# Values estimated by a neural network for materials that may not exist

ML-r²SCAN predicts that Ba2PdAu7 (space group P-4m2) has an energy of formation of -0.53 eV per atom.
ML-RPBE gives a Co3Ir3Pd32(1 0 0) slab (space group Pmmn) a work function of 4.91 eV.
ML-r²SCAN gives Sm8Ge3O8 (space group C2/m) (remark: 4f levels left out) an estimated band gap of 0.00 eV.
ML-r2SCAN+rVV10 predicts that CsCa2Br5 (space group Pmm2) (remark: without LO-TO splitting) has a top optical phonon of 231 cm⁻¹.